{"compound": "largely disordered HfIr/hafnium silicate interface, with 2 O/nm² at the interface", "method": "ML-r²SCAN", "remark": "a learned potential made the glass; this method failed a lab check", "effective work function (EWF) [eV]": 4.16}
{"compound": "GaW/hafnium oxide interface", "method": "ML-r²SCAN", "remark": "a learned potential made the glass; this method failed a lab check", "effective work function (EWF) [eV]": 3.94}
{"compound": "tantalum trialuminide/silica interface", "method": "ML-r²SCAN", "remark": "a learned potential made the glass; this method failed a lab check", "effective work function (EWF) [eV]": 3.98}
{"compound": "BiRu on amorphous Al2O3", "method": "ML-r²SCAN", "remark": "a learned potential made the glass; this method failed a lab check", "effective work function (EWF) [eV]": 4.23}
{"compound": "crystalline CuAu/hafnium oxide interface, with 7 O/nm² at the interface", "method": "ML-r²SCAN", "remark": "a learned potential made the glass; this method failed a lab check", "effective work function (EWF) [eV]": 6.17}
{"compound": "Y3Zr/silica interface", "method": "ML-r²SCAN", "remark": "a learned potential made the glass; this method failed a lab check", "effective work function (EWF) [eV]": 3.23}
{"compound": "crystalline Pd3V/alumina interface, with 2 O/nm² at the interface", "method": "ML-r²SCAN", "remark": "a learned potential made the glass; this method failed a lab check", "effective work function (EWF) [eV]": 4.97}
{"compound": "largely disordered BaLa on amorphous SiO2", "method": "ML-r²SCAN", "remark": "a learned potential made the glass; this method failed a lab check", "effective work function (EWF) [eV]": 2.83}
{"compound": "CrMn/silica interface", "method": "ML-r²SCAN", "remark": "a learned potential made the glass; this method failed a lab check", "effective work function (EWF) [eV]": 4.15}
{"compound": "BeHf on amorphous HfSiO4", "method": "ML-r²SCAN", "remark": "a learned potential made the glass; this method failed a lab check", "effective work function (EWF) [eV]": 3.88}
{"compound": "W3Cu/hafnium oxide interface", "method": "ML-r²SCAN", "remark": "a learned potential made the glass; this method failed a lab check", "effective work function (EWF) [eV]": 3.93}
{"compound": "Ti3Tl on amorphous HfO2", "method": "ML-r²SCAN", "remark": "a learned potential made the glass; this method failed a lab check", "effective work function (EWF) [eV]": 3.63}
{"compound": "Fe3Ca on amorphous HfSiO4", "method": "ML-r²SCAN", "remark": "a learned potential made the glass; this method failed a lab check", "effective work function (EWF) [eV]": 3.69}
{"compound": "crystalline TaWN2/hafnium silicate interface, with 2 O/nm² at the interface", "method": "ML-r²SCAN", "remark": "a learned potential made the glass; this method failed a lab check", "effective work function (EWF) [eV]": 5.47}
{"compound": "Co3Ni on amorphous ZrO2", "method": "ML-r²SCAN", "remark": "a learned potential made the glass; this method failed a lab check", "effective work function (EWF) [eV]": 4.37}
{"compound": "Ag3W/zirconia interface", "method": "ML-r²SCAN", "remark": "a learned potential made the glass; this method failed a lab check", "effective work function (EWF) [eV]": 4.02}